Estimates for ideal, clean interfaces

Calculations on monoclinic ZrTe$_{3}$(001) on rhombohedral RbErS$_{2}$(10$\bar{1}$4) with ML-estimated r2SCAN+rVV10 (remark: this method failed a lab check: work of separation) yield a work of separation W$_{sep}$ of 0.37 J/m^2.
With ML-estimated r2SCAN+rVV10, we obtain for cubic SrHg(110) on rhombohedral Ni$_{3}$Se$_{2}$(10$\bar{1}$1) a work of separation W$_{sep}$ of 1.48 J/m^2.
Calculations on P63/mmc Mo2GaC(0001) on P21 Te2O5(100) with ML-estimated r2SCAN+rVV10 (remark: this method failed a lab check: work of separation) yield a work of separation W$_{sep}$ of 3.68 J/m^2.
Calculations on cubic CsBr(110) on cubic BeS(110) with ML-estimated r2SCAN+rVV10 yield a work of separation W$_{sep}$ of 0.26 J/m^2.
With ML-estimated r2SCAN+rVV10, we obtain for hexagonal Sc$_{5}$Si$_{3}$(10$\bar{1}$0) on cubic ZrN(100) a work of separation W$_{sep}$ of 2.33 J/m^2.
With ML-estimated r2SCAN+rVV10, we obtain for Al3Sc(111) on LiCl(110) (rock salt structure) (remark: this method failed a lab check: a work of adhesion's change between two substrates) a work of separation W$_{sep}$ of 0.53 J/m^2.
With ML-estimated r2SCAN+rVV10, we obtain for rhombohedral SmSI(0001) on rhombohedral TlBiTe$_{2}$(01$\bar{1}$2) a work of separation W$_{sep}$ of 0.25 J/m^2.
With ML-estimated r2SCAN+rVV10, we obtain for Pnma Pd3B(001) on Cmcm ZrSi2(001) a work of separation W$_{sep}$ of 3.2 J/m^2.
With ML-estimated r2SCAN+rVV10, we obtain for tetragonal Ni$_{2}$B(101) on orthorhombic ZrPtGe(001) a work of separation W$_{sep}$ of 3.65 J/m^2.
Calculations on cubic YZn(111) on orthorhombic HfSi$_{2}$(010) with ML-estimated r2SCAN+rVV10 yield a work of separation W$_{sep}$ of 2.85 J/m^2.
Calculations on tetragonal TaAs(103) on TiSi$_{2}$(021) [Cmcm] with ML-estimated r2SCAN+rVV10 yield a work of separation W$_{sep}$ of 2.79 J/m^2.
Calculations on hexagonal HfB$_{2}$(11$\bar{2}$0) on CsCl-type TmTl(110) with ML-estimated r2SCAN+rVV10 yield a work of separation W$_{sep}$ of 2.94 J/m^2.
Calculations on tetragonal Hf$_{5}$Te$_{4}$(110) on cubic GaP(110) with ML-estimated r2SCAN+rVV10 (remark: this method failed a lab check: work of separation) yield a work of separation W$_{sep}$ of 0.83 J/m^2.
Calculations on cubic LaRu$_{2}$(110) on β-Ta$_{2}$N(10$\bar{1}$0) with ML-estimated r2SCAN+rVV10 yield a work of separation W$_{sep}$ of 4.23 J/m^2.
Calculations on Fm-3m Al(111) on Fd-3m MgCu2(100) with ML-estimated r2SCAN+rVV10 yield a work of separation W$_{sep}$ of 2.61 J/m^2.
With ML-estimated r2SCAN+rVV10, we obtain for Fm-3m Cu(100) on Fd-3m LuRh2(100) a work of separation W$_{sep}$ of 3.76 J/m^2.
With ML-estimated r2SCAN+rVV10, we obtain for F-43m CdS(100) on Fm-3m LiF(100) a work of separation W$_{sep}$ of 0.36 J/m^2.
With ML-estimated r2SCAN+rVV10, we obtain for tetragonal WSi$_{2}$(001) on delafossite PtCoO$_{2}$(01$\bar{1}$2) a work of separation W$_{sep}$ of 3.01 J/m^2.
With ML-estimated r2SCAN+rVV10, we obtain for AlB2-type YSi$_{2}$(11$\bar{2}$0) on Heusler Co$_{2}$FeSi(111) a work of separation W$_{sep}$ of 4.1 J/m^2.
With ML-estimated r2SCAN+rVV10, we obtain for tetragonal Ir$_{3}$Si(110) on hexagonal ZnS(10$\bar{1}$0) [4H polytype] (remark: this method failed a lab check: work of separation) a work of separation W$_{sep}$ of 2.25 J/m^2.
With ML-estimated r2SCAN+rVV10, we obtain for P-3m1 Ag2BaS2(10-11) on P63/mmc SrAgP(10-10) a work of separation W$_{sep}$ of 0.88 J/m^2.
With ML-estimated r2SCAN+rVV10, we obtain for hexagonal ZrB$_{2}$(0001) on tetragonal CdGeAs$_{2}$(110) (remark: this method failed a lab check: work of separation) a work of separation W$_{sep}$ of 2.94 J/m^2.
With ML-estimated r2SCAN+rVV10, we obtain for Pnma YAlO3(001) on Ama2 Sr2SnS4(100) a work of separation W$_{sep}$ of 0.63 J/m^2.
Calculations on cubic ScSe(100) on L12 NbIr$_{3}$(111) with ML-estimated r2SCAN+rVV10 yield a work of separation W$_{sep}$ of 2.54 J/m^2.
Calculations on hexagonal Hf$_{3}$Al$_{3}$C$_{5}$(0001) on cuprite Cu$_{2}$O(111) with ML-estimated r2SCAN+rVV10 (remark: this method failed a lab check: work of separation) yield a work of separation W$_{sep}$ of 2.55 J/m^2.
Calculations on cubic Lu$_{2}$O$_{3}$(100) on vacancy-ordered double perovskite Cs$_{2}$ZrCl$_{6}$(100) with ML-estimated r2SCAN+rVV10 yield a work of separation W$_{sep}$ of 0.65 J/m^2.
With ML-estimated r2SCAN+rVV10, we obtain for cubic BaNbO$_{3}$(100) on bcc Mo(100) a work of separation W$_{sep}$ of 2.92 J/m^2.
Calculations on monoclinic Pt$_{3}$Si(11$\bar{1}$) on orthorhombic SrCaSi(001) with ML-estimated r2SCAN+rVV10 (remark: this method failed a lab check: work of separation) yield a work of separation W$_{sep}$ of 2.68 J/m^2.
Calculations on the Zr(0001)/Pd$_{2}$Si(0001) interface with ML-estimated r2SCAN+rVV10 (remark: this method has passed no lab check, and failed one on pairs that react) yield a work of separation W$_{sep}$ of 3.8 J/m^2.
With ML-estimated r2SCAN+rVV10, we obtain for hexagonal AuSn(10$\bar{1}$1) on cubic Y$_{2}$Ti$_{2}$O$_{7}$(110) (remark: this method failed a lab check: work of separation) a work of separation W$_{sep}$ of 0.7 J/m^2.
With ML-estimated r2SCAN+rVV10, we obtain for CsCl-type TbZn(111) on trigonal HfSe$_{2}$(0001) (remark: this method failed a lab check: work of separation) a work of separation W$_{sep}$ of 1.68 J/m^2.
Calculations on Os(0001) on SiC(10−10) (4H structure) with ML-estimated r2SCAN+rVV10 (remark: this method failed its lab check) yield a work of separation W$_{sep}$ of 3.39 J/m^2.